Estimated by a model fitted to DFT

Within surrogate HSE06, Fe occupying one Hf site and Ta at a site normally held by Hf on neighbouring sites in monoclinic HfO2 (remark: shallow levels aren't counted) is found to have a thermodynamic charge transition level (+1/0) from the valence band of 0.9 eV.
Hf_Si–V_Si pair carrying total charge -1 in SiC (3C) was studied in ML-predicted r2SCAN, where its long-range migration barrier equals 3.85 eV.